Estimates for ideal, clean interfaces

We ran ML-estimated r²SCAN+rVV10 on fluorite-type PtIn₂(111) with a rhombohedral PtTe(0001) overlayer and found that its ideal work of separation (W_sep) is 0.9 J m-2.
When trigonal TiSe₂(0001) with a cubic Co₂MnGa(111) overlayer is calculated with ML-estimated r²SCAN+rVV10, the ideal work of separation (W_sep) is 1.8 J m-2.
We ran ML-estimated r²SCAN+rVV10 on cubic FeNi₃(110) with a cubic LuS(100) overlayer and found that its ideal work of separation (W_sep) is 2.5 J m-2.
We ran ML-estimated r²SCAN+rVV10 on rhombohedral double perovskite Ba₂BiSbO₆(112̄0) with a cubic BaF₂(110) overlayer and found that its ideal work of separation (W_sep) is 0.6 J m-2.
When Cmcm LaRh(010) on I4/mmm In(110) is calculated with ML-estimated r²SCAN+rVV10, the ideal work of separation (W_sep) is 1.8 J m-2.
When cubic PrH₂(110) with a tetragonal Ta₃B₂(110) overlayer is calculated with ML-estimated r²SCAN+rVV10, the ideal work of separation (W_sep) is 2.6 J m-2.
When tetragonal BaO₂(001) with a tetragonal RbAlF₄(001) overlayer is calculated with ML-estimated r²SCAN+rVV10, the ideal work of separation (W_sep) is 0.1 J m-2.
When I41md TaAs(101) on I-43d Cu15Si4(110) is calculated with ML-estimated r²SCAN+rVV10, the ideal work of separation (W_sep) is 2.9 J m-2.
When Fd-3m LuRh2(100) on P4/mmm FePt(100) is calculated with ML-estimated r²SCAN+rVV10, the ideal work of separation (W_sep) is 3.9 J m-2.
We ran ML-estimated r²SCAN+rVV10 on Pm-3m ScPt3(100) on Fm-3m NaI(100) (remark: this method failed a lab check: work of separation) and found that its ideal work of separation (W_sep) is 0.8 J m-2.
We ran ML-estimated r²SCAN+rVV10 on face-centered cubic Pb(100) with an α-Co₂Si(001) overlayer and found that its ideal work of separation (W_sep) is 2 J m-2.
We ran ML-estimated r²SCAN+rVV10 on pyrite-type PtAs₂(100) with a C49 HfGe₂(010) overlayer (remark: this method failed a lab check: work of separation) and found that its ideal work of separation (W_sep) is 2.3 J m-2.
When tetragonal InGaAs₂(112) [zincblende (110)] with a chalcopyrite CuAlTe₂(110) overlayer is calculated with ML-estimated r²SCAN+rVV10, the ideal work of separation (W_sep) is 1.2 J m-2.
We ran ML-estimated r²SCAN+rVV10 on cubic GaAs(110) with a B2 ThTe(100) overlayer (remark: this method failed a lab check: work of separation) and found that its ideal work of separation (W_sep) is 2.8 J m-2.
When trigonal AgScSe₂(101̄0) with a trigonal CaCd₂As₂(0001) overlayer is calculated with ML-estimated r²SCAN+rVV10, the ideal work of separation (W_sep) is 0.5 J m-2.
When orthorhombic InOF(101) with a Mn5Si3-type Ti₅Si₃(101̄0) overlayer is calculated with ML-estimated r²SCAN+rVV10 (remark: this method failed a lab check: work of separation), the ideal work of separation (W_sep) is 3.5 J m-2.
When antifluorite Na₂O(110) with a hexagonal Pt₂B(0001) overlayer is calculated with ML-estimated r²SCAN+rVV10 (remark: this method failed a lab check: work of separation), the ideal work of separation (W_sep) is 1.4 J m-2.
We ran ML-estimated r²SCAN+rVV10 on orthorhombic LaInO₃(110) with a hexagonal WC(112̄0) overlayer (remark: this method failed a lab check: work of separation) and found that its ideal work of separation (W_sep) is 2.8 J m-2.
We ran ML-estimated r²SCAN+rVV10 on Pm-3n Nb3Sn(100) on I-4 Cu2ZnSnS4(001) (remark: this method failed a lab check: work of separation) and found that its ideal work of separation (W_sep) is 2.9 J m-2.
When Fd-3m ZrMo2(111) on Fm-3m VN(100) is calculated with ML-estimated r²SCAN+rVV10, the ideal work of separation (W_sep) is 3.5 J m-2.
We ran ML-estimated r²SCAN+rVV10 on P63/mmc PtSb(10-10) on Fm-3m ScS(100) and found that its ideal work of separation (W_sep) is 1.1 J m-2.
We ran ML-estimated r²SCAN+rVV10 on tetragonal MgF₂(110) with a cubic CaTe(100) overlayer and found that its ideal work of separation (W_sep) is 0.6 J m-2.
When face-centered cubic Al(111) with a cubic ScS(100) overlayer is calculated with ML-estimated r²SCAN+rVV10, the ideal work of separation (W_sep) is 1.1 J m-2.
When Fm-3m TiN(100) on Fm-3m PbSe(100) is calculated with ML-estimated r²SCAN+rVV10 (remark: this method failed a lab check: work of separation), the ideal work of separation (W_sep) is 0.8 J m-2.